a-SiO2/a-HfO2 heterostructure with a ternary oxide interlayer of 50 cation% Mg and 50 cation% Lu at a cation sheet density of 10.9×10¹⁴ cm⁻²; ML-DFT-r2SCAN (remark: a learned potential made the glass; this method failed a lab check; the HfO2 is largely crystalline); gate threshold voltage shift -0.283 V
amorphous SiO2/HfO2 with an oxide layer of Te, at 10.9×10¹⁴ cations/cm²; ML-DFT-r2SCAN (remark: a learned potential made the glass; this method failed a lab check; the HfO2 is largely crystalline); gate threshold voltage shift -0.913 V
amorphous SiO2/HfO2 with an oxide layer of 50% Ac and 50% Nb; ML-DFT-r2SCAN (remark: a learned potential made the glass; this method failed a lab check; the HfO2 is largely crystalline); gate threshold voltage shift -0.388 V
amorphous SiO2/HfO2 with an oxide layer of 75% Ra and 25% V; ML-DFT-r2SCAN (remark: a learned potential made the glass; this method failed a lab check; the HfO2 is largely crystalline); gate threshold voltage shift -1.015 V
a-SiO2/aluminum oxide/a-HfO2 heterostructure; ML-DFT-r2SCAN (remark: a learned potential made the glass; this method failed a lab check; the HfO2 is largely crystalline); gate threshold voltage shift 0.200 V
amorphous SiO2/HfO2 with a mixed-oxide dipole layer (50% Sm, 50% Yb); ML-DFT-r2SCAN (remark: a learned potential made the glass; this method failed a lab check; the HfO2 is largely crystalline); gate threshold voltage shift -0.386 V
amorphous SiO2/HfO2 with a mixed-oxide dipole layer (75% B, 25% Ag); ML-DFT-r2SCAN (remark: a learned potential made the glass; this method failed a lab check; the HfO2 is largely crystalline); gate threshold voltage shift -0.624 V
amorphous SiO2/HfO2 with a mixed-oxide dipole layer (75% Pb, 25% Ge); ML-DFT-r2SCAN (remark: a learned potential made the glass; this method failed a lab check; the HfO2 is largely crystalline); gate threshold voltage shift -0.790 V
amorphous SiO2/HfO2 with an oxide layer of 50% Tc and 50% Zr; ML-DFT-r2SCAN (remark: a learned potential made the glass; this method failed a lab check; the HfO2 is largely crystalline); gate threshold voltage shift -0.204 V
a-SiO2/a-HfO2 heterostructure with a ternary oxide interlayer of 50 cation% Mg and 50 cation% Yb at a cation sheet density of 10.9×10¹⁴ cm⁻²; ML-DFT-r2SCAN (remark: a learned potential made the glass; this method failed a lab check; the HfO2 is largely crystalline); gate threshold voltage shift -0.306 V
amorphous SiO2/HfO2 with a mixed-oxide dipole layer (50% Ge, 50% Sr); ML-DFT-r2SCAN (remark: a learned potential made the glass; this method failed a lab check; the HfO2 is largely crystalline); gate threshold voltage shift -0.633 V
amorphous SiO2/HfO2 with a mixed-oxide dipole layer (50% Mo, 50% P); ML-DFT-r2SCAN (remark: a learned potential made the glass; this method failed a lab check; the HfO2 is largely crystalline); gate threshold voltage shift -0.358 V
amorphous SiO2/HfO2 with a mixed-oxide dipole layer (75% Ba, 25% Al); ML-DFT-r2SCAN (remark: a learned potential made the glass; this method failed a lab check; the HfO2 is largely crystalline); gate threshold voltage shift -1.076 V
amorphous SiO2/HfO2 with a mixed-oxide dipole layer (75% Cs, 25% La); ML-DFT-r2SCAN (remark: a learned potential made the glass; this method failed a lab check; the HfO2 is largely crystalline); gate threshold voltage shift -1.866 V
SiO2/HfO2 (amorphous, dipole layer: Sc oxide, cation dose: 10.9×10¹⁴/cm²); ML-DFT-r2SCAN (remark: a learned potential made the glass; this method failed a lab check; the HfO2 is largely crystalline); gate threshold voltage shift -0.118 V
amorphous SiO2/HfO2 with an oxide layer of 50% Mg and 50% In, at 10.9×10¹⁴ cations/cm²; ML-DFT-r2SCAN (remark: a learned potential made the glass; this method failed a lab check; the HfO2 is largely crystalline); gate threshold voltage shift -0.265 V
amorphous SiO2/HfO2 with a mixed-oxide dipole layer (75% Nd, 25% Zr); ML-DFT-r2SCAN (remark: a learned potential made the glass; this method failed a lab check; the HfO2 is largely crystalline); gate threshold voltage shift -0.464 V
amorphous SiO2/HfO2 with a mixed-oxide dipole layer (75% In, 25% Nb); ML-DFT-r2SCAN (remark: a learned potential made the glass; this method failed a lab check; the HfO2 is largely crystalline); gate threshold voltage shift -0.121 V
amorphous SiO2/HfO2 with an oxide layer of 50% V and 50% Sc; ML-DFT-r2SCAN (remark: a learned potential made the glass; this method failed a lab check; the HfO2 is largely crystalline); gate threshold voltage shift -0.156 V
amorphous SiO2/HfO2 with a mixed-oxide dipole layer (50% Nb, 50% Yb); ML-DFT-r2SCAN (remark: a learned potential made the glass; this method failed a lab check; the HfO2 is largely crystalline); gate threshold voltage shift -0.084 V
amorphous SiO2/HfO2 with a mixed-oxide dipole layer (75% Mg, 25% Yb); ML-DFT-r2SCAN (remark: a learned potential made the glass; this method failed a lab check; the HfO2 is largely crystalline); gate threshold voltage shift -0.333 V
amorphous SiO2/HfO2 with an oxide layer of 50% Nb and 50% Ti; ML-DFT-r2SCAN (remark: a learned potential made the glass; this method failed a lab check; the HfO2 is largely crystalline); gate threshold voltage shift -0.164 V
amorphous SiO2/HfO2 with a mixed-oxide dipole layer (75% U, 25% Ga); ML-DFT-r2SCAN (remark: a learned potential made the glass; this method failed a lab check; the HfO2 is largely crystalline); gate threshold voltage shift -0.130 V
amorphous SiO2/HfO2 with an oxide layer of 75% Sn and 25% Li; ML-DFT-r2SCAN (remark: a learned potential made the glass; this method failed a lab check; the HfO2 is largely crystalline); gate threshold voltage shift -0.269 V
amorphous SiO2/HfO2 with a mixed-oxide dipole layer (75% Gd, 25% W); ML-DFT-r2SCAN (remark: a learned potential made the glass; this method failed a lab check; the HfO2 is largely crystalline); gate threshold voltage shift -0.310 V
amorphous SiO2/HfO2 with a mixed-oxide dipole layer (50% Gd, 50% V); ML-DFT-r2SCAN (remark: a learned potential made the glass; this method failed a lab check; the HfO2 is largely crystalline); gate threshold voltage shift -0.259 V
amorphous SiO2/HfO2 with an oxide layer of 75% P and 25% Ac; ML-DFT-r2SCAN (remark: a learned potential made the glass; this method failed a lab check; the HfO2 is largely crystalline); gate threshold voltage shift -0.536 V
amorphous SiO2/HfO2 with a mixed-oxide dipole layer (75% Pr, 25% Nb); ML-DFT-r2SCAN (remark: a learned potential made the glass; this method failed a lab check; the HfO2 is largely crystalline); gate threshold voltage shift -0.463 V
amorphous SiO2/HfO2 with a mixed-oxide dipole layer (50% Ce, 50% Y); ML-DFT-r2SCAN (remark: a learned potential made the glass; this method failed a lab check; the HfO2 is largely crystalline); gate threshold voltage shift -0.450 V
amorphous SiO2/HfO2 with a mixed-oxide dipole layer (50% Ge, 50% Nd); ML-DFT-r2SCAN (remark: a learned potential made the glass; this method failed a lab check; the HfO2 is largely crystalline); gate threshold voltage shift -0.316 V
amorphous SiO2/HfO2 with a mixed-oxide dipole layer (50% Be, 50% Tm); ML-DFT-r2SCAN (remark: a learned potential made the glass; this method failed a lab check; the HfO2 is largely crystalline); gate threshold voltage shift -0.133 V
amorphous SiO2/HfO2 with a mixed-oxide dipole layer (75% Zr, 25% Li); ML-DFT-r2SCAN (remark: a learned potential made the glass; this method failed a lab check; the HfO2 is largely crystalline); gate threshold voltage shift -0.362 V